At the ML-r2SCAN level, Hf3Zr9Al3InN20 (P21/m) shows a conduction-band effective mass along c of 1.1 mₑ.
According to ML-r2SCAN, CaNiSi2As4 (I-4) (at a temperature of 300 K) has a percentage contribution of tunneling to thermal conductivity of 13.